Approximate values from a learned model for known or invented materials (not simulated directly).

We ran ML-HSE06 on P on C's site in Mg2C [Fm-3m] (remark: further charges may be stable) and found that its (+1/0) level relative to the valence band maximum is 1.4 eV.
We ran ML-DD-RSH-CAM on a vacancy on the P sublattice in CuSrP [P6₃/mmc] (remark: further charges may be stable) and found that its (+1/0) level relative to the valence band maximum is 0.5 eV.
When F at the Se position in CaSe [Fm3̄m] is calculated with ML-r2SCAN+rVV10 with HSE06 band edges (remark: further charges may be stable), the (+1/0) level relative to the valence band maximum is 2.9 eV.
When a Sn antisite on the Fe site in SnFe₂Se₃ [Imm2] is calculated with ML-HSE06 (remark: further charges may be stable), the (+1/0) level relative to the valence band maximum is 0.7 eV.
When Al at the Mg position in Cd₃MgTe₄ [I4̄2m] is calculated with ML-HSE06 (remark: further charges may be stable), the (+1/0) level relative to the valence band maximum is 2.0 eV.
When Sb at the Ge position in GeSe₂O₆ [Pa3̄] is calculated with ML-DD-RSH-CAM (remark: further charges may be stable), the (+1/0) level relative to the valence band maximum is 5.1 eV.
We ran ML-r2SCAN+rVV10 with HSE06 band edges on interstitial Rb in AgRb₂As [Cmcm] (remark: further charges may be stable) and found that its (+1/0) level relative to the valence band maximum is 1.7 eV.
When Sn at the Ge position in cubic In₂Ge₂O₇ is calculated with ML-r2SCAN with HSE06 band edges (remark: further charges may be stable), the (+1/0) level relative to the valence band maximum is 0.6 eV.
When Te at the P position in AlSiP [P3m1] is calculated with ML-r2SCAN with HSE06 band edges (remark: further charges may be stable), the (+1/0) level relative to the valence band maximum is 1.6 eV.
We ran ML-HSE06 on Ge on Mg's site in MgSeO4 [Cmcm] (remark: further charges may be stable) and found that its (+1/0) level relative to the valence band maximum is 2.8 eV.
We ran ML-HSE06 on a vacancy on the Sn sublattice in SnCdP₂ [I4̄2d] (remark: further charges may be stable) and found that its (+1/0) level relative to the valence band maximum is 0.4 eV.
When S at the F position in cubic perovskite MgNaF₃ is calculated with ML-r2SCAN with HSE06 band edges (remark: further charges may be stable), the (+1/0) level relative to the valence band maximum is 3.1 eV.
We ran ML-HSE06 on Pr at the Cd position in CdF₂ [P4₂/mnm] (remark: further charges may be stable; 4f levels left out) and found that its (+1/0) level relative to the valence band maximum is 4.9 eV.
When Cl at the O position in TaLi₅O₅ [C2/m] is calculated with ML-r2SCAN with HSE06 band edges (remark: further charges may be stable), the (+1/0) level relative to the valence band maximum is 4.6 eV.
When Y at the Cd position in CdTe [P6₃mc] is calculated with ML-HSE06 (remark: further charges may be stable), the (+1/0) level relative to the valence band maximum is 1.6 eV.
We ran ML-r2SCAN with HSE06 band edges on H at an interstitial site in Mo₂O₁₁P₂ [Pnma] (remark: further charges may be stable) and found that its (+1/0) level relative to the valence band maximum is 2.9 eV.